Machine-learning estimates for real and hypothetical materials (not first-principles results):

ML-r²SCAN+rVV10 predicts that CH4LiN3 (P21/c) has a formation energy of -0.40 eV/atom.
ML-r2SCAN predicts that In4Ta4MoSe10 (P-3m1) has a formation energy of -0.74 eV/atom.
ML-r2SCAN gives La₄Ti₅ (R3̄m, #166) a formation energy of 0.16 eV/atom.
ML-HSE06+D3 gives HgBr (P6₃/mmc, #194) a formation energy of -0.38 eV/atom.